Crystal  Symmetry  Method  Result
rhombohedral AlSmO3  -  ML-DFT (r2SCAN)  splitting between the lowest and second-lowest conduction bands 0.1 eV
Al2Ca3N4  P212121, No. 19  ML-DFT (r2SCAN)  bulk modulus (K) 116 GPa
UCaSr2F13  Pmm2, No. 25  ML-r2SCAN+U+rVV10  electron DOS mass mde 25 m₀
Ba2PAl3Ga4  P-4m2, No. 115  ML-DFT (r2SCAN)  solar absorptance at zero transmittance 40 %